Estimated by a model fitted to DFT

MgAg(110) [Pm-3m]/Pd₄S(110) [P-42₁c] stack | surrogate r2SCAN+rVV10 | work of separation 3.2 J m⁻²
Fm-3m Co2MnSi(211) on P63/mmc WSe2(0001) | surrogate r2SCAN+rVV10 (remark: this method failed a lab check: work of separation) | work of separation 0.8 J m⁻²
RuO₂(100) [P4₂/mnm]/BaMg₂P₂(0001) [P-3m1] stack | surrogate r2SCAN+rVV10 (remark: this method failed a lab check: work of separation) | work of separation 1.4 J m⁻²
Ag(111) [Fm-3m]/Ti₂C(100) [Fd-3m] stack | surrogate r2SCAN+rVV10 | work of separation 2.2 J m⁻²
As₂Se₃(010) [P2₁/c]/CaCl₂(010) [Pnnm] stack | surrogate r2SCAN+rVV10 | work of separation 0.3 J m⁻²
PrPt₂(100) [Fd-3m]/LaOF(001) [P4/nmm] stack | surrogate r2SCAN+rVV10 (remark: this method failed a lab check: work of separation) | work of separation 1.3 J m⁻²
AgBr(100) [Fm-3m]/Rb₂Se(111) [Fm-3m] stack | surrogate r2SCAN+rVV10 | work of separation 0.5 J m⁻²
I4/mmm VNi3(112) on P-3m1 HfTe2(0001) | surrogate r2SCAN+rVV10 | work of separation 1.4 J m⁻²